Task: estimate the ML-r²SCAN+U+rVV10 result for Sc2Mn3CrPd3O21 (P-1, triclinic).
Answer: energetic preference for ferromagnetism over the lowest-lying alternative ordering -2 meV per magnetic atom

Q: What does ML-HSE06 hybrid DFT give for CeCu2NpO2S2 (C2)?
A: The energetic preference for ferromagnetism over the lowest-lying alternative ordering is 1 meV per magnetic atom.